Approximate values: calculated results with some random noise added.

For a pair made of a titanium atom occupying a zirconium lattice site and a gallium atom occupying a zirconium lattice site in baddeleyite (zirconia) (remark: the host may rearrange around Ga_Zr–Ti_Zr(+1); the host may rearrange around Ga_Zr(+1)), the binding energy ((Ga_{Zr}-Ti_{Zr})^{+1} formed from Ga_{Zr}^{+1} + Ti_{Zr}^{0}, positive if bound) at the approximate hybrid DFT (HSE06) level of theory is 0.5 eV.
Question: For Mg replacing Al or Ga at the interface of AlAs grown on GaAs(001) (at a coverage of 1.56 × 10¹⁴ atoms cm⁻²), what is the interface segregation energy with respect to a bulk-like site in GaAs in approximate DFT (r2SCAN)? Answer: 0.0 eV.
Within the approximate DFT (r2SCAN) approximation, the band offset shift (GaP − Si) for interfacial O_i in GaP/Si(001) (at a coverage of 1.69 × 10¹⁴ atoms cm⁻²) takes the value 0.04 eV.
Q: What is the approximate r2SCAN+rVV10 with HSE06 band edges electron barrier from Mo0.25W0.75Te2 into ZrNCl for ZrNCl on Mo0.25W0.75Te2 (remark: unreliable, as it has next to no gap)? A: -0.88 eV.
The grain boundary segregation energy per defect for a Σ27(115) iridium grain boundary (second variant) with hydrogen replacing the host atom at the small-volume site, according to approximate HSE06 (Ansatz, on a learned potential's structure, mesh ang: 32), is about -0.5 eV.
Going by approximate HSE06 (VASP, unrelaxed), the electron Schottky barrier shift Δφ_Bn for Sb substituting for Si in plane 2 (site 1, 4 Si neighbors) at the a-Co0.50Si0.50/Si interface, sample 2 should be about -0.66 eV.
With exchange and correlation described by approximate r2SCAN+rVV10 with HSE06 band edges, the electron barrier from HfSeS into BN for a bilayer with BN on top of HfSeS is 3.92 eV.
Checked the approximate HSE06 + spin-orbit coupling hole barrier from Hg0.375Mg0.625S0.8125Se0.1875 into CdS for Hg0.375Mg0.625S0.8125Se0.1875/CdS on InP(001) and got about -0.04 eV.
For a pair made of a nitrogen atom occupying an oxygen lattice site and an aluminum atom occupying a zinc lattice site in monoclinic IGZO (InGaZnO4) (P2/m, ordered alloy phase) (remark: Al_Zn–N_O(+5) has rearranged away from the named sites; Al_Zn–N_O(+5) may not be converged; the host may rearrange around Al_Zn–N_O(+5)), the (+5/+1) charge transition level above the VBM expected from approximate DFT (r2SCAN) is about -0.4 eV.
